# Neural-network predictions for known or invented materials (not calculations)

crystal & space group & functional & remark & result \\
\hline
Sn(100) deposited on monoclinic tungsten trioxide-type WO$_3$(010) & - & ML-r2SCAN+rVV10 with HSE06 band edges & - & electron barrier 0.01 eV \\
Lu$_2$Pd$_2$O$_7$ & Fd-3m & ML-r2SCANh & without LO-TO splitting & highest zone-center phonon frequency 701 cm⁻¹ \\
R-3m Ti5Al2C3(0001) on Pca21 PtGeSe(010) & - & ML-r2SCAN+rVV10 with HSE06 band edges & this method failed a lab check & electron barrier 0.25 eV \\
PdPtPb$_2$S$_6$ & P2/m & ML-HSE06 & - & estimated band gap 0.48 eV \\